Neural-network predictions for materials that may not exist (not first-principles results)

trigonal SrIrIn2 (P321)
functional: ML-r²SCAN
Im ε_inter at ħω = 5 eV: 5.31

RbLiIn2Cl8 (R-3)
functional: ML-r2SCAN + spin-orbit coupling
valence-band spin-splitting energy: 0.00 meV

trigonal Ca3Y2Mg4 (P-3m1)
functional: ML-r²SCAN
DOS at the Fermi level: 0.87 per eV per atom

Sr3Mg6Ni4Sn6O2 (Pc)
functional: ML-r²SCAN
solar-weighted absorptance of an optically thick sample: 49.8 %